Surrogate-model predictions

| compound | theory | remark | work per unit area to separate the interface into two free surfaces [J/m^2] |
|---|---|---|---|
| P63/mmc Mg(10-10) on a Pnma YAlO3(110) substrate | ML-predicted r2SCAN+rVV10 | this method failed a lab check: work of separation | 1.22 |
| Fm-3m NiO(100) on Fm-3m CaO(100) | ML-predicted r2SCAN+rVV10 | - | 0.73 |
| Fd-3m C(100) on Fm-3m CaO(100) | ML-predicted r2SCAN+rVV10 | - | 0.77 |
| Im-3m Na(100) on a P42/mnm IrO2(110) substrate | ML-predicted r2SCAN+rVV10 | - | 2.3 |